InGeSe3 (R-3), arsenic incorporated on the selenium sublattice, optimal growth conditions for forming the defect by ML-r²SCAN+rVV10 with HSE06 band edges (remark: further charges may be stable) -> defect formation energy ΔH_D,q (q = +2, E_F = E_V) 0.62 eV